Surrogate-model predictions

formula  symmetry  case  functional  result
3C-SiC  -  C-site Bi with an adjacent C vacancy carrying total charge +1  ML-estimated r2SCAN  energy barrier for diffusion (excluding formation) 6.4 eV
Ge  Fd-3m  Cr migration by the interstitial mechanism, diamond-cubic, charge +2  ML-estimated HSE06  migration barrier 0.56 eV